{"formula": "a-As41Se59", "xc": "ML-r2SCAN+D3", "remark": "a learned potential made the glass", "predicted band gap (tail states excluded) [eV]": 1.69}
{"formula": "a-Ge19Si15Te66", "xc": "ML-r2SCAN+D3", "remark": "a learned potential made the glass", "predicted band gap (tail states excluded) [eV]": 1.05}
{"formula": "a-Al0.46Y0.38Si0.16O1.58", "xc": "ML-r2SCAN meta-GGA", "remark": "a learned potential made the glass", "predicted band gap including tail states [eV]": 4.39}
{"formula": "amorphous Ge12Se88", "xc": "ML-r2SCAN+D3", "remark": "a learned potential made the glass", "predicted band gap (tail states excluded) [eV]": 1.71}
{"formula": "amorphous La49Si43Ti8 oxide", "xc": "ML-HSE06 hybrid DFT", "remark": "a learned potential made the glass", "predicted band gap including tail states [eV]": 5.15}
{"formula": "a-SiLaOxNy (Si:La = 89:11, O:N = 78:22)", "xc": "ML-HSE06 hybrid DFT", "remark": "a learned potential made the glass", "predicted band gap including tail states [eV]": 4.66}
{"formula": "a-As13Ge29Te58", "xc": "ML-r2SCAN+D3", "remark": "a learned potential made the glass", "predicted band gap (tail states excluded) [eV]": 0.96}
{"formula": "a-Ge23S61Sb16", "xc": "ML-HSE06 hybrid DFT", "remark": "a learned potential made the glass", "predicted band gap (tail states excluded) [eV]": 2.65}
{"formula": "a-GeAlOxNy (Ge:Al = 84:16, O:N = 65:35)", "xc": "ML-r2SCAN meta-GGA", "remark": "a learned potential made the glass", "predicted band gap including tail states [eV]": 2.70}
{"formula": "a-Si0.75Mg0.19Y0.06O1.78", "xc": "ML-r2SCAN meta-GGA", "remark": "a learned potential made the glass", "predicted band gap including tail states [eV]": 4.58}
{"formula": "a-As27Sb10Se24Te39", "xc": "ML-r2SCAN+D3", "remark": "a learned potential made the glass", "predicted band gap (tail states excluded) [eV]": 1.16}
{"formula": "amorphous Ga40Sc38Y22 oxynitride with 40% N", "xc": "ML-HSE06 hybrid DFT", "remark": "a learned potential made the glass", "predicted band gap including tail states [eV]": 3.47}
{"formula": "amorphous Al43Mg41Si16 oxide", "xc": "ML-HSE06 hybrid DFT", "remark": "a learned potential made the glass", "predicted band gap including tail states [eV]": 5.01}
{"formula": "amorphous Ge46Te19As35", "xc": "ML-r2SCAN+D3", "remark": "a learned potential made the glass", "predicted band gap (tail states excluded) [eV]": 1.12}
{"formula": "a-Si0.66Mg0.19Y0.15O1.735", "xc": "ML-r2SCAN meta-GGA", "remark": "a learned potential made the glass", "predicted band gap including tail states [eV]": 4.60}
{"formula": "amorphous As30Te70", "xc": "ML-r2SCAN+D3", "remark": "a learned potential made the glass", "predicted band gap (tail states excluded) [eV]": 0.93}
{"formula": "a-TaAlOxNy (Ta:Al = 72:28, O:N = 91:9)", "xc": "ML-HSE06 hybrid DFT", "remark": "a learned potential made the glass", "predicted band gap including tail states [eV]": 4.05}
{"formula": "a-Ta0.41Si0.31Ti0.25Sr0.03O2.175", "xc": "ML-HSE06 hybrid DFT", "remark": "a learned potential made the glass", "predicted band gap including tail states [eV]": 4.53}
{"formula": "amorphous Ge23Sb18Si10Se49", "xc": "ML-HSE06 hybrid DFT", "remark": "a learned potential made the glass", "predicted band gap (tail states excluded) [eV]": 1.80}
{"formula": "a-SiSrOxNy (Si:Sr = 96:4, O:N = 83:17)", "xc": "ML-HSE06 hybrid DFT", "remark": "a learned potential made the glass", "predicted band gap including tail states [eV]": 4.78}
{"formula": "a-Ga11Si38Te51", "xc": "ML-HSE06 hybrid DFT", "remark": "a learned potential made the glass", "predicted band gap (tail states excluded) [eV]": 1.73}
{"formula": "a-Ga4Ge20Se6Te70", "xc": "ML-r2SCAN+D3", "remark": "a learned potential made the glass", "predicted band gap (tail states excluded) [eV]": 0.97}
{"formula": "a-Si0.72Y0.28O1.86", "xc": "ML-r2SCAN meta-GGA", "remark": "a learned potential made the glass", "predicted band gap including tail states [eV]": 4.74}
{"formula": "a-As7Sb24Se44Si25", "xc": "ML-HSE06 hybrid DFT", "remark": "a learned potential made the glass", "predicted band gap (tail states excluded) [eV]": 1.90}